crystal	symmetry	case	functional	remark	result
Cd₂Fe₃Ti₄	I4/mmm, tetragonal	(112)-oriented surface	ML-r2SCAN	-	work function 3.79 eV
Y in Ni at 800 K	-	-	ML-r2SCAN	-	free energy of segregation to grain boundaries -1.67 eV
ZnPd₃Sr₄	Pmm2, orthorhombic	-	ML-r2SCAN	-	formation energy -0.53 eV per atom
YNi	Cmcm	neutral Ni vacancy, Ni-rich	ML-r2SCAN	-	formation energy 0.85 eV
HfCu6Zn6	Immm	-	ML-r2SCAN	-	formation energy -0.14 eV per atom
Ir₂In₃Al₂DyCa₂	Cm, monoclinic	-	ML-r2SCAN	-	formation energy -0.67 eV per atom
In₃Sc₂LaSe₆	C2/m, monoclinic	missing Sc atom, in the growth that favours it most	ML-r2SCAN+rVV10 with HSE06 band edges	further charges may be stable	formation energy with Fermi level in mid gap -0.48 eV
Ca2SiO4	Pbam	-	ML-HSE06	-	formation energy -2.88 eV per atom
AlAs₀.₄₃₇₅Sb₀.₅₆₂₅/AlAs₀.₈₁₂₅P₀.₁₈₇₅, (001) orientation, at the in-plane lattice constant of InP	-	-	ML-HSE06 + spin-orbit coupling	this method failed a lab check	electron barrier from the first layer into the second -0.41 eV
CaTi2CrSbO9	P21/c	-	ML-r2SCAN	-	mean electron effective mass 2.36 electron masses
VFrS₃	Pmma, orthorhombic	-	ML-r2SCAN	-	hole mass 1.39 m_e
amorphous Y₄₇Sb₂₇Te₂₆	-	-	ML-r2SCAN with HSE06's shift	a learned potential made the glass; this method failed a lab check	estimated Tauc gap 1.79 eV
ThSiPO2N3	P21/c	-	ML-r2SCAN+rVV10	-	bulk modulus 176 GPa
Ba2Ag2Au4Al	I4/mmm	-	ML-r2SCAN	-	plasma frequency 4.89 eV
Ir₃YbB	Pm3̄m, cubic	-	ML-r2SCAN	-	formation energy -0.56 eV per atom
Be₃Cs₂Se₃	Pm, monoclinic	-	ML-r2SCAN+rVV10	-	shear modulus 13.4 GPa
crystalline Mo₃VC₄ electrode on a-HfO₂, with 4.5 O/nm² at the interface	-	-	ML-r2SCAN	a learned potential made the glass; this method failed a lab check	effective work function 4.30 eV
La₄PB₃	I4/mmm, tetragonal	-	ML-r2SCAN+rVV10	-	estimated band gap 0.00 eV
GaSr₃N₃	Pnma, orthorhombic	temperature: 300	ML-r2SCAN	-	mean lattice thermal conductivity with one isotope of each element at 300 K by the Boltzmann equation in r2SCAN 3.02 W/(m K)
BaAl₂O₇B₂	R32, rhombohedral	substitutional Gd on the Ba site	ML-HSE06	further charges may be stable; 4f levels left out	transition level above valence band (0/-1) 5.92 eV
SnMn₂N	Cmcm, orthorhombic	interchange of one Sn atom and one Mn atom, charge: 0	ML-r2SCAN	-	energy to exchange two nearby atoms 2.14 eV
Ag₄Al₆Hf₂Tb₃	P6/mmm, hexagonal	Al vacancy migration, path: the easiest	ML-r2SCAN on a learned potential's paths	-	migration barrier 0.92 eV
Ga₆Ca₃Na₂N₁₂	Pbca, orthorhombic	antisite N on the Ca sublattice	ML-HSE06	further charges may be stable	transition level above valence band (0/-1) 1.33 eV
BiB₂CO₆	P1̄, triclinic	-	ML-r2SCAN+rVV10	-	estimated band gap 3.12 eV